This document contains no calculations or measurements, only machine-learned estimates of what each named method would give. Some random noise has been added.

The value we adopt for the estimated r2SCAN segregation energy (dopant energy at the best interface site minus that inside the semiconductor) of an interstitial Cr atom at the junction of BaGe and Si(111) (remark: an idealized interface) is about -0.5 eV.
The estimated r2SCAN number for the interfacial segregation energy of an interstitial vanadium atom placed at the HfGe (FeB type)-on-SiGe(001) interface (remark: an idealized interface) is -2.1 eV.
Our estimated r2SCAN estimate of the solute segregation energy (energy with the dopant at its preferred interface site less that with it in the semiconductor) for an extra W atom between lattice sites at the buried interface of YS (relaxed from COD 1539528)-covered Si(111) (remark: an idealized interface) is about -0.7 eV.
Density functional theory with estimated r2SCAN puts the minimum segregation energy (interface minus semiconductor interior, at the most favourable site) for the Mg_Si substitutional defect at the plane of contact between Rh2Ge and SiGe(001) (remark: an idealized interface) at about -2.5 eV.
The estimated r2SCAN functional places the segregation energy (dopant energy at the best interface site minus that inside the semiconductor) for the S-on-Si substitution sitting between the BaGe film and the Si(001) surface (remark: an idealized interface) at about -2.80 eV.
Turning to the O_i defect at the SiGe(001) face beneath a layer of Ca5Ge3 (remark: an idealized interface), the estimated r2SCAN interface segregation energy (referenced to the dopant inside the semiconductor, negative if the best interface site attracts it) amounts to about -2.2 eV.
Estimated r2SCAN segregation energy (final minus initial energy as the dopant leaves the semiconductor interior for the best interface site) for an extra Sc atom between lattice sites at the interface that Si(111) forms with MgPd (remark: an idealized interface): about -1.80 eV.
The value we adopt for the estimated r2SCAN segregation energy (energy change on moving the dopant from inside the semiconductor to its most stable interface site) of amorphous TiO2 on Si(001) with the Au_i defect at the interface (remark: an idealized interface; a learned potential made the glass) is -1.7 eV.
Result for a single P atom replacing Si at the buried interface of amorphous Sc2O3-covered Si3Ge(001) (remark: an idealized interface; a learned potential made the glass), estimated r2SCAN level, best-site segregation energy (interface minus semiconductor interior): -0.8 eV.
The estimated r2SCAN number for the interface segregation energy (referenced to the dopant inside the semiconductor, negative if the best interface site attracts it) of In at a site normally held by Si located at the Si(001)/HfMo2 boundary (remark: an idealized interface) is -2.1 eV.
In the estimated r2SCAN description of an interstitial Li atom at the junction of Ni2Ge and Ge(001) (remark: an idealized interface), the segregation energy per atom (most stable interface position minus a position inside the semiconductor) is about -0.6 eV.
In estimated r2SCAN, the best-site segregation energy (interface minus semiconductor interior) associated with an interstitial Ti atom placed at the Pd-on-Si(110) interface (remark: an idealized interface) is -1.7 eV.
Our estimated r2SCAN estimate of the segregation energy per dopant atom for an interface between Ti3Pt5 (relaxed from COD 1522192) and Si(111) containing a substitutional In atom (remark: an idealized interface) is -1.0 eV.
For the Ti_i defect where Pt meets Ge(110) (remark: an idealized interface), we find the estimated r2SCAN segregation energy (dopant energy at the best interface site minus that inside the semiconductor) to be about -3.4 eV.
For the Cu_i defect at the SiGe(001) face beneath a layer of amorphous Ti0.8B0.2O1.63N0.18 (remark: an idealized interface; a learned potential made the glass), the dopant segregation energy (best interface site relative to the semiconductor interior, negative if the interface is preferred) expected from estimated r2SCAN is -0.6 eV.
